Output of a DFT surrogate for materials that may not exist (not simulated directly)

With ML-HSE06, we obtain for Na₄GeO₄ (space group P6₃cm, #185) a formation energy of -1.71 eV/atom.
With ML-r2SCAN, we obtain for Ta₂Rh₃Ir₃ (space group Pmmm, #47) a plasma frequency of 5.30 eV.
Calculations on ferroelectric orthorhombic ZrO₂(110) with a tetragonal CrO₂(110) overlayer with ML-r2SCAN+rVV10 (remark: this method failed a lab check) yield a work of separation of 1.74 J/m².
Calculations on 4H-SiC(0001) covered by Zr₂Cu with ML-r2SCAN with HSE06 band edges (remark: this method failed a lab check) yield an electron barrier of 1.21 eV.
Calculations on AlAs0.375P0.625/GaAs0.8125Sb0.1875 on InP(001) with ML-HSE06 + SOC (remark: this method failed a lab check) yield a hole barrier from the first layer into the second of -0.82 eV.
With ML-r2SCANh, we obtain for Ba₁₆MoTe₇O₄₀ (space group P-1, #2) a formation energy of -2.32 eV/atom.
With ML-r2SCAN+rVV10, we obtain for glassy Zr₀.₅₇Ba₀.₄₃O₁.₅₇ (remark: a learned potential made the glass) a density of 5.29 g/cm³.
With ML-r2SCAN, we obtain for Li₃La₂Mg₂Zn₄In (space group P-6m2, #187) a plasma frequency of 3.26 eV.
Calculations on HoLaIn (space group P-62m, #189) with ML-r2SCAN yield a phonon-limited resistivity at 300 K of 133 μΩ cm.
Calculations on CGa2O4 (space group P63) with ML-r2SCAN yield a mean lattice thermal conductivity with one isotope of each element at 300 K by the Boltzmann equation in r2SCAN of 3.3 W/(m K).
Calculations on hexagonal MoTe₂(0001) with a cubic NaCl(100) overlayer with ML-r2SCAN+rVV10 (remark: this method failed a lab check) yield a work of separation of 0.23 J/m².
Calculations on the Y₆SiP₂S₃ (101) surface (space group C2/m, #12) with ML-r2SCAN yield a surface energy of 0.81 J/m2.
Calculations on Mg₈FeAl₁₅O₃₂ (space group R-3m, #166) with ML-r2SCAN yield a hole mass of 11.9 m_e.
With ML-r2SCAN, we obtain for Na₆MgBr₈ (space group R-3, #148) (remark: without LO-TO splitting) a highest zone-center phonon frequency of 239 cm-1.
Calculations on glassy Al₃₃Se₃₇Te₃₀ with ML-r2SCAN+rVV10 (remark: a learned potential made the glass) yield a Young's modulus of 27.7 GPa.
Calculations on SiO₂/HfO₂ (amorphous, oxide dipole layer with Mo/Ga = 75/25) with ML-r2SCAN (remark: a learned potential made the glass; this method failed a lab check; the HfO2 is largely crystalline) yield a threshold shift of -0.110 V.